Rough figures, taken from calculations and perturbed at random.

If you need the VBO (SrHfO3 relative to InSb) for SrHfO3(001)/InSb(110), approximate r2SCAN+rVV10 with HSE06 band edges gives -3.3 eV.
For the (+4/+2) thermodynamic transition level above the valence band edge for C on O's site next to a vacancy of O in α-quartz SiO2 (P3221) (remark: the host may rearrange around C_O–v_O(+4); C_O–v_O(+4) may not be converged; C_O–v_O(+2) has rearranged away from the named sites; the host may rearrange around C_O–v_O(+2); a lower state of C_O–v_O(+2) may be missing; C_O–v_O(+2) may not be converged), the approximate HSE06 hybrid DFT value is about 0.42 eV.
We consider interfacial B occupying Al or In lattice sites in the In0.5Al0.5As/InP(001) heterostructure (1.43×10¹⁴/cm²), for which the approximate HSE06 hybrid DFT energy of segregation to the interface from within InP is -0.05 eV.
Applied to In2Se3-up on BiI3 (remark: this method failed a lab check: barrier for holes), approximate r2SCAN+rVV10 with HSE06 band edges gives the VBO (BiI3 relative to In2Se3-up) as about 0.0 eV.
Density functional theory with approximate HSE06 hybrid DFT puts the metastable (-1/-2) thermodynamic transition level below the conduction band edge for a defect pair of substitutional Sr on the Hf site and Cu at an interstitial site in monoclinic hafnium(IV) oxide (P21/c) at about 0.43 eV.
We report the approximate r2SCAN+rVV10 work of separation for a Ba2OTe(001)/ZrOS(100) stack as about 1.00 J m⁻².
With approximate HSE06 hybrid DFT, the ΔEm for 3D migration for interstitial Li diffusion in bixbyite scandium sesquioxide (charge state +1) is about 0.90 eV.
Checked the approximate r2SCAN meta-GGA migration barrier ΔEm in all three dimensions (upper limit) for V_Al-mediated Mg_Al diffusion in θ-aluminum(III) oxide (charge state -4) and got 3.67 eV.
